{"compound": "MnAl₃GaRh₂", "space_group": "P31m", "method": "ML-DFT (r2SCAN)", "resistivity times mean free path along best axis [×10⁻¹⁶ Ω m²]": 15.7}
{"compound": "PdCu₄Si", "space_group": "C2/m", "method": "ML-DFT (r2SCAN)", "resistivity times mean free path along best axis [×10⁻¹⁶ Ω m²]": 8.1}
{"compound": "Nb₂Cu₂B", "space_group": "C2/c", "method": "ML-DFT (r2SCAN)", "resistivity times mean free path along best axis [×10⁻¹⁶ Ω m²]": 12.2}
{"compound": "Pt4Si", "space_group": "R-3m", "method": "ML-DFT (r2SCAN)", "resistivity times mean free path along best axis [×10⁻¹⁶ Ω m²]": 7.6}
{"compound": "W₂TiP", "space_group": "P4mm", "method": "ML-DFT (r2SCAN)", "resistivity times mean free path along best axis [×10⁻¹⁶ Ω m²]": 12.1}
{"compound": "BeHfAsF", "space_group": "P4/nmm", "method": "ML-DFT (r2SCAN)", "resistivity times mean free path along best axis [×10⁻¹⁶ Ω m²]": 20.0}
{"compound": "Sr₃CaY₂Zn₂Sn₉Pd", "space_group": "Pmmm", "method": "ML-DFT (r2SCAN)", "resistivity times mean free path along best axis [×10⁻¹⁶ Ω m²]": 18.4}
{"compound": "Pd₂NbRh₃P₃", "space_group": "Amm2", "method": "ML-DFT (r2SCAN)", "resistivity times mean free path along best axis [×10⁻¹⁶ Ω m²]": 18.7}
{"compound": "Ba₄Sr₂Pt", "space_group": "C2/m", "method": "ML-DFT (r2SCAN)", "resistivity times mean free path along best axis [×10⁻¹⁶ Ω m²]": 44.2}
{"compound": "In17Ga5Cu5Se29", "space_group": "P4/mmm", "method": "ML-DFT (r2SCAN)", "resistivity times mean free path along best axis [×10⁻¹⁶ Ω m²]": 41.7}
{"compound": "Ba₂Al₈TcOs", "space_group": "Pmma", "method": "ML-DFT (r2SCAN)", "resistivity times mean free path along best axis [×10⁻¹⁶ Ω m²]": 16.6}
{"compound": "CeZnTl", "space_group": "P6̄2m", "method": "ML-DFT (r2SCAN)", "resistivity times mean free path along best axis [×10⁻¹⁶ Ω m²]": 74}